Output of a DFT surrogate for possibly hypothetical materials (not first-principles results).

## Rb2Gd4TiMo5O24 (Pc)
ML-HSE06, on the structure from r2SCAN+rVV10 results
electronic contribution to the relative permittivity at the HSE06 level: 3.5

## K4ZnAs2 (R-3m)
ML-HSE06 results
clamped-ion dielectric permittivity ε(∞): 4.4

## Sc3V8In3Si2S19 (C2/m)
ML-r2SCAN and r2SCAN+rVV10 results
clamped-ion dielectric permittivity ε(∞): 10

## Zn2(BiO3)(OH) (P21)
ML-r2SCAN results
clamped-ion dielectric permittivity ε(∞): 4.2

## Ag4ZnP12 (P21)
ML-r2SCAN results
electronic part of the relative permittivity at the r²SCAN level: 12

## KBiS2 (R-3m)
ML-HSE06 results
clamped-ion dielectric permittivity ε(∞): 6.8

## GaScN2 (I41/amd)
ML-HSE06 results
clamped-ion dielectric permittivity ε(∞): 7.5

## CsPdH (Cmcm)
ML-HSE06 results
clamped-ion dielectric permittivity ε(∞): 4.5

## Ga2Rh2S3O3 (Ia-3)
ML-HSE06 results
clamped-ion dielectric permittivity ε(∞): 7.2

## CaO2 (I4/mmm)
ML-r2SCAN results
electronic part of the relative permittivity at the r²SCAN level: 3.2

## Eu(SeO3)Cl (Pnma)
ML-HSE06 results
clamped-ion dielectric permittivity ε(∞): 3.1

## MgFeSi2O6 (C2/c)
ML-HSE06, on the structure from r2SCAN+U results
clamped-ion dielectric permittivity ε(∞): 2.9

## Cs2Be3S4 (Ibam)
ML-r2SCAN results
clamped-ion dielectric permittivity ε(∞): 4.0

## NiFe3(CO3)4 (R3)
ML-HSE06 results
clamped-ion dielectric permittivity ε(∞): 3.2

## Cu5Ga2Al3O10 (C2/c)
ML-HSE06 results
clamped-ion dielectric permittivity ε(∞): 4.6

## Sr5Ti5IrO17 (P-1)
ML-r2SCANh results
clamped-ion dielectric permittivity ε(∞): 5.9

## CaGa12O19 (P63mc)
ML-r2SCAN results
electronic part of the relative permittivity at the r²SCAN level: 3.9

## K4Ba2Mn3P4O17 (C2/c)
ML-r2SCAN+U and HSE06 results
clamped-ion dielectric permittivity ε(∞): 2.7

## GdTa3O6 (P6322)
ML-HSE06, on the structure from r2SCAN results
electronic contribution to the relative permittivity at the HSE06 level: 7.4

## Li16Te3IrO16 (Cm)
ML-r2SCAN and HSE06 results
clamped-ion dielectric permittivity ε(∞): 3.4

## Cu3VTe2S2 (Cmm2)
ML-r2SCAN results
electronic part of the relative permittivity at the r²SCAN level: 9

## Ac2H2TeS (P-3m1)
ML-HSEsol results
clamped-ion dielectric permittivity ε(∞): 6.4

## Sr6Ca2As2Te5 (R-3m)
ML-r2SCAN and r2SCAN+rVV10 results
clamped-ion dielectric permittivity ε(∞): 6.0

## CuMoO4 (P-1)
ML-HSE06, on the structure from r2SCAN results
clamped-ion dielectric permittivity ε(∞): 4.6

## Rb2GeSe3 (P-1)
ML-HSE06 results
clamped-ion dielectric permittivity ε(∞): 3.9

## RbBaPO4 (Pnma)
ML-HSE06 results
clamped-ion dielectric permittivity ε(∞): 2.7

## Rb12Y2Sb4O15 (P21)
ML-HSE06 results
clamped-ion dielectric permittivity ε(∞): 2.9

## CdSb2O6 (P42/mnm)
ML-r2SCAN and r2SCAN+rVV10 results
clamped-ion dielectric permittivity ε(∞): 4.3

## LiScTe2 (I-42d)
ML-r2SCAN and r2SCAN+rVV10 results
clamped-ion dielectric permittivity ε(∞): 5.2

## Ba4Mn4Cu2MoO15 (Cmcm)
ML-r2SCAN+U and HSE06 results
clamped-ion dielectric permittivity ε(∞): 5.1

## high-temperature monoclinic BiPO4
ML-r2SCAN results
clamped-ion dielectric permittivity ε(∞): 3.8

## RbBa2Ge2Ca2H5S4 (C2/m)
ML-r2SCAN results
electronic part of the relative permittivity at the r²SCAN level: 4.8